## PbZn2S3 [P-1, triclinic], vacancy-mediated S self-diffusion, ion charge: -2, path: the easiest
ML-r2SCAN on a learned potential's paths results
activation energy for migration: 0.98 eV